Estimated by a model fitted to DFT

* monoclinic ZrO2, Bi interstitial in charge state +3: ML-predicted r2SCAN migration enthalpy 2.19 eV
* germanium, complex of a cobalt interstitial and a cobalt atom at an interstitial site: surrogate HSE06 (remark: shallow levels aren't counted) transition level below conduction band (+2/0) 0.09 eV
* HfO2 (Pca21), W replacing a Hf atom beside Mg at a Hf site: ML-HSE06 binding energy (positive if they attract) (Mg_Hf(0) + W_Hf(+2) → Mg_Hf–W_Hf(+2)) 0.52 eV
* wurtzite GaN (P63mc), F interstitial as a nearest neighbour of an interstitial N atom: ML-HSE06 defect-pair binding energy for F_i(-1) + N_i(-1) → F_i–N_i(-2) 0.16 eV
* SiC (F-43m), Ca_Si bound to a nearest-neighbour Si vacancy in the 0 charge state, 3C: ML-predicted r2SCAN long-range migration barrier 4.61 eV
* 2H-WS2 (P63/mmc), complex of the In-on-W substitution and a single Y atom replacing W at nearest-neighbour separation: ML-estimated HSE06 energy released by the reaction In_W(-2) + Y_W(-1) → In_W–Y_W(-3) -0.84 eV
* bulk hexagonal BN, C_B-Fe_i pair: ML-predicted HSE06 (remark: shallow levels aren't counted) transition level above valence band (0/-1) 4.21 eV
* cubic CdTe, one Nb atom in place of a host Cd atom and substitutional Si on the Te site side by side: surrogate HSE06 energy lowering upon pairing, Nb_Cd(+1) + Si_Te(-2) → Nb_Cd–Si_Te(-1) 0.84 eV
* MoS2 (P63/mmc), Ru interstitial [+2], bulk 2H: ML-estimated HSE06 energy barrier for diffusion (excluding formation) 1.46 eV
* HfZrO4 (Pc), K_i interstitial next to a Zr_i interstitial, an ordered alloy: ML-estimated HSE06 binding energy for K_i(+1) + Zr_i(-2) → K_i–Zr_i(-1) 0.71 eV
* wurtzite AlN, Na occupying one Al site paired with the O-on-N substitution at nearest-neighbour distance: ML-HSE06 charge-neutral pair binding energy 5.87 eV
* diamond-cubic Si (Fd-3m), interstitial vanadium diffusion, q = +1: ML-predicted r2SCAN migration barrier 1.19 eV
* α-Al2O3, F_O-Fe_Al pair: ML-HSE06 pair binding energy (F_O(+1) + Fe_Al(-1) → F_O–Fe_Al(0)) 0.85 eV
* zinc-blende SiGe (F-43m), B_Si-Ba_Si complex, an ordered alloy: ML-predicted HSE06 binding energy when E_F lies at the conduction band's bottom 0.01 eV
* zinc-blende ZnSe, W_Zn with a neighbouring V_Zn [+2]: ML-r2SCAN migration barrier 1.98 eV
* α-quartz SiO2 (P3221), nearest-neighbor pair of a N interstitial and Nb in place of one Si atom: surrogate HSE06 (remark: shallow levels aren't counted) position of the -1/-2 level above the VBM 7.18 eV